Surrogate-model predictions

ML-r2SCAN run on Si (space group Fd-3m), interstitial Re atoms [-1], diamond-cubic finished: long-range migration barrier = 1.54 eV
ML-r2SCAN run on YF3, I on interstitial sites carrying total charge -1, orthorhombic finished: migration barrier = 0.87 eV
ML-r2SCAN run on CaF2, Re_int in the +3 charge state, fluorite-type finished: migration barrier = 2.41 eV
ML-estimated r2SCAN run on zinc-blende ZnSe, Cu_Zn + V_Zn complex in the -2 charge state finished: migration barrier = 1.31 eV
ML-r2SCAN run on LiTaO3, diffusing Ru interstitials with charge 0, rhombohedral finished: rate-limiting migration barrier = 1.39 eV
estimated HSE06 run on α-quartz SiO2, C on interstitial sites [+2] finished: migration barrier = 1.27 eV
estimated r2SCAN run on ZrO2 (space group P42/nmc), interstitial Cd [0], tetragonal finished: long-range migration barrier = 1.22 eV
surrogate r2SCAN run on β-Si3N4, mobile interstitial S in charge state +2 finished: energy barrier for diffusion (excluding formation) = 0.66 eV